Neural-network predictions for materials that may not exist (not simulated directly):

ML-r²SCAN+rVV10 run on La8RhZn3Te4 (R-3m) finished: ρ_0λ product = 38.4 ×10⁻¹⁶ Ω m²
ML-r²SCAN with spin–orbit coupling run on MnAg3TeAs3S12 (P21) finished: valence-band spin-splitting energy = 1.53 meV